Output of a DFT surrogate for real and hypothetical materials (not first-principles results).

We ran ML-DFT-r2SCAN on Li5Si4Sn3Pt (#14) and found that its solar absorptivity of the opaque material is 50.6 %.

When Mg3Ge2 (#96) is calculated with ML-DFT-r2SCAN, the reflectance at 633 nm is 62.2 %.